Every entry in this file is a machine-learned estimate of what the listed functional would return, not a calculated or measured result. Some random noise has been added.

We report the ML-estimated HSE06 pair dissociation energy (energy needed to split the neutral pair into isolated neutral defects) for the 1NN complex of the vanadium interstitial with Cl at a site normally held by Si in silicon as about 2.2 eV.
Q: What is the ML-estimated HSE06 defect binding energy (pair and separate parts all uncharged, positive means bound) for the nearest-neighbour configuration of the H_Ge substitutional defect and a substitutional W atom in germanium? A: 2.0 eV.
Note that the ML-estimated HSE06 binding energy (drop in energy from two distant neutral defects to one neutral pair) for the O_Si substitutional defect paired with a single F atom replacing Ge at nearest-neighbour distance in SiGe, ordered as zinc blende (the real alloy is random) is 2.7 eV.
Our ML-estimated HSE06 estimate of the interstitial binding energy (relative to the existing neutral cluster and a distant neutral interstitial, positive if bound) for Fe at an interstitial site added to the vacancy-centred GaV cluster in Ge is about 3.34 eV.
Estimated defect-pair binding energy for the nearest-neighbour configuration of Y occupying one Si site and Sb at a site normally held by Ge in SiGe (remark: all defects neutral) (ML-estimated HSE06): 2.0 eV.
The ML-estimated HSE06 value of the pair binding energy (energy of the isolated neutral defects minus that of the neutral pair) for one O atom in an interstitial position next to a single Co interstitial in Ge (Fd-3m) is about 0.6 eV.
